Within ML-r2SCAN+rVV10, amorphous Ba10S90 (remark: a learned potential made the glass) is found to have an E of 12.7 GPa.
Within ML-r2SCAN+rVV10, amorphous Hf78Sb22 oxide (remark: a learned potential made the glass) is found to have an E of 133 GPa.
Within ML-r²SCAN, amorphous Co50Fe21Nb25Ta4 (remark: a learned potential made the glass; the modulus is about 15% above a fully relaxed glass's) is found to have an E of 152 GPa.
Within ML-r2SCAN+rVV10, amorphous 80SiO2–11.1Ga2O3–8.9WO3 (mol%) (remark: a learned potential made the glass) is found to have an E of 58 GPa.
amorphous Ta52Hf40Mg8 oxide was studied in ML-r2SCAN+rVV10 (remark: a learned potential made the glass), where its E equals 114 GPa.
amorphous Ag34Te66 was studied in ML-r2SCAN+rVV10 (remark: a learned potential made the glass), where its E equals 32.9 GPa.
amorphous Si0.56Ca0.22Y0.22O0.942N0.485 was studied in ML-r2SCAN+rVV10 (remark: a learned potential made the glass), where its E equals 109 GPa.
Within ML-r2SCAN+rVV10, amorphous Ge4Se67S29 (remark: a learned potential made the glass) is found to have an E of 10.7 GPa.
amorphous C71H29 (density 1.914 g/cm³) was studied in ML-r2SCAN+rVV10 (remark: a learned potential made the glass), where its E equals 155 GPa.
Within ML-r2SCAN+rVV10, amorphous 66TiO2–21GeO2–13MgO (mol%) (remark: a learned potential made the glass) is found to have an E of 108 GPa.
amorphous 34.2B2O3–65.8TiO2 (mol%) was studied in ML-r2SCAN+rVV10 (remark: a learned potential made the glass), where its E equals 74 GPa.
Within ML-r2SCAN+rVV10, amorphous Si79B14Al7 oxynitride with 16% N (remark: a learned potential made the glass) is found to have an E of 82 GPa.
Within ML-r²SCAN, amorphous Mg67Si33 (remark: a learned potential made the glass; the modulus is about 15% above a fully relaxed glass's) is found to have an E of 59 GPa.
amorphous Si60Fe35O5 (density 2.577 g/cm³) was studied in ML-r2SCAN+rVV10 (remark: a learned potential made the glass), where its E equals 179 GPa.
amorphous Ni82Si18 was studied in ML-r²SCAN (remark: a learned potential made the glass; the modulus is about 15% above a fully relaxed glass's), where its E equals 127 GPa.
amorphous Ni79Al16P5 was studied in ML-r²SCAN (remark: a learned potential made the glass; the modulus is about 15% above a fully relaxed glass's), where its E equals 123 GPa.
Within ML-r2SCAN+rVV10, amorphous 46.1SnO2–17.8In2O3–13.8Ga2O3–22.4MgO (mol%) (remark: a learned potential made the glass) is found to have an E of 121 GPa.
Within ML-r2SCAN+rVV10, amorphous 44.9Nb2O5–34.8CaO–20.3GeO2 (mol%) (remark: a learned potential made the glass) is found to have an E of 69 GPa.
amorphous Mo42B40Co12W6 was studied in ML-r²SCAN (remark: a learned potential made the glass; the modulus is about 15% above a fully relaxed glass's), where its E equals 267 GPa.
Within ML-r²SCAN, amorphous Mo74P13Ba9Te4 (remark: a learned potential made the glass; the modulus is about 15% above a fully relaxed glass's) is found to have an E of 105 GPa.
amorphous C58H36N6 (density 1.763 g/cm³) was studied in ML-r2SCAN+rVV10 (remark: a learned potential made the glass), where its E equals 99 GPa.
amorphous La52Zr42Hf6 oxide was studied in ML-r2SCAN+rVV10 (remark: a learned potential made the glass), where its E equals 102 GPa.
amorphous Si0.78Al0.22O0.702N0.792 was studied in ML-r2SCAN+rVV10 (remark: a learned potential made the glass), where its E equals 177 GPa.
Within ML-r2SCAN+rVV10, amorphous As18Ge14S50Te18 (remark: a learned potential made the glass) is found to have an E of 15.9 GPa.
amorphous 43.3SiO2–17.2In2O3–29.3SnO2–10.2Al2O3 (mol%) was studied in ML-r2SCAN+rVV10 (remark: a learned potential made the glass), where its E equals 98 GPa.
amorphous Fe83Y9Si8 was studied in ML-r²SCAN (remark: a learned potential made the glass; the modulus is about 15% above a fully relaxed glass's), where its E equals 120 GPa.
amorphous 55.7Y2O3–18.3Al2O3–26.1HfO2 (mol%) was studied in ML-r2SCAN+rVV10 (remark: a learned potential made the glass), where its E equals 122 GPa.
amorphous C59H41 (density 2.521 g/cm³) was studied in ML-r2SCAN+rVV10 (remark: a learned potential made the glass), where its E equals 417 GPa.
Within ML-r2SCAN+rVV10, amorphous 82.4SiO2–11.8Al2O3–5.9Y2O3 (mol%) (remark: a learned potential made the glass) is found to have an E of 76 GPa.
Within ML-r2SCAN+rVV10, amorphous Si0.95Ca0.05O0.818N0.755 (remark: a learned potential made the glass) is found to have an E of 151 GPa.
Within ML-r2SCAN+rVV10, amorphous Ge45Si24Te31 (remark: a learned potential made the glass) is found to have an E of 50.2 GPa.
Within ML-r²SCAN, amorphous W45La33Ir22 (remark: a learned potential made the glass; the modulus is about 15% above a fully relaxed glass's) is found to have an E of 73 GPa.